These calculated values have been blurred a little, so none is exact

approximate HSE06 run on monoclinic HfO2 (P21/c), substitutional C on the O site and an interstitial Cu atom on neighbouring sites (remark: the host may rearrange around C_O–Cu_i(-3); a level of C_O–Cu_i may be missing) finished: pair binding energy for a Fermi level at the conduction band's bottom = 0.72 eV